Output of a DFT surrogate for materials that may not exist (not calculations).

crystal, symmetry, case, theory, remark, result
In0.3125Ga0.6875P/Al0.5625Ga0.4375P0.8125Sb0.1875 on GaAs(001), -, -, ML-HSE06 + spin-orbit coupling, this method failed a lab check, hole barrier from the first layer into the second layer -0.1 eV
O3Y2(100) surface, "Pccn, orthorhombic", from the bulk band edges, ML-r2SCAN, -, ionization energy 6.3 eV